# Output of a DFT surrogate for possibly hypothetical materials

- In2SnS5 (P-1): ML-r2SCAN meta-GGA electronic permittivity 6.97
- amorphous germanium-selenium-sulfur (17 at.% Ge, 22 at.% Se and 61 at.% S): ML-r²SCAN+D3 (remark: a learned potential made the glass) estimated gap without tail states 2.22 eV
- NaF(001) (rock salt structure)/Cu(111) interface: ML-r²SCAN+rVV10 with HSE06 band edges electron barrier 4.31 eV
- amorphous P20Mg10Te3.3O66.7: ML-r²SCAN+rVV10 (remark: a learned potential made the glass) formation energy -2.44 eV/atom
- TiO2(100) (rutile structure)/Mg(0001) interface: ML-r²SCAN+rVV10 with HSE06 band edges electron barrier 0.25 eV
- β-Ga2O3/β-Al0.25In0.5Ga1.25O3 interface grown on β-Al0.5Ga1.5O3(001): an ML model of a dielectric-dependent hybrid with spin–orbit coupling (remark: this method failed a lab check) electron barrier from the first layer into the second -0.25 eV
- C12H14O10 (P-1), O migration by the vacancy mechanism, charge: -2, path: the easiest: ML-HSE06 on a learned potential's paths migration barrier 0.91 eV
- Si4Co2O9 (P21/c): ML-r2SCAN meta-GGA electron effective mass 27.7 m_e
- Sc2InHO4 (Cmc21), Sc and In on each other's sites, charge: 0: ML-r2SCAN meta-GGA energy to exchange two nearby atoms -0.01 eV
- MgF2(110) (rutile structure)/Pd(001) interface: ML-r²SCAN+rVV10 with HSE06 band edges electron barrier 3.41 eV
- MoSeS (P63mc), substitutional I on the Se site (I(Se)): ML-DD-RSH-CAM (remark: further charges may be stable) transition level above valence band (+1/0) 1.03 eV
- Ba3Si4P6 (Cmce): ML-HSE06 with spin-orbit coupling estimated band gap 1.02 eV
- amorphous In26.8Sn8.3Si2.6O62.2: ML-r2SCAN meta-GGA (remark: a learned potential made the glass) static dielectric constant 15.1
- SrInSiH (P3m1): ML-r2SCAN meta-GGA electronic permittivity 13.0
- Sc6ZnIn (P4/mmm): ML-r2SCAN meta-GGA shear modulus 40.4 GPa
- Fe2B(101)/K2Se3(100) interface: ML-r²SCAN+rVV10 with HSE06 band edges (remark: this method failed a lab check) electron barrier 0.81 eV
- Zr in Al at 750 K: ML-r2SCAN meta-GGA free energy of segregation to grain boundaries -0.43 eV
- BiCr2I3 (C2/m): ML-r²SCAN+rVV10 plasma frequency 1.53 eV
- Mg(0001) on Mo2N(001) (anti-anatase structure): ML-r²SCAN+rVV10 (remark: this method failed a lab check) work of separation 2.19 J/m²
- Cd5BaO6 (C2/m), at 300 K: ML-r²SCAN+U isotopically pure lattice thermal conductivity 2.24 W/(m K)
- AgKC2 (Pnma): ML-r2SCAN meta-GGA formation energy 0.25 eV/atom
- MgCu3Co4O12 (P-3m1): ML-HSE06 hybrid DFT estimated band gap 0.08 eV
- Au (Fm-3m), dilute Zn solute: ML-r2SCAN meta-GGA heat of solution from its element -0.53 eV
- Mg2P2O7 (P-1): ML-r2SCAN meta-GGA mean linear thermal expansion at 300 K 9.3 ppm/K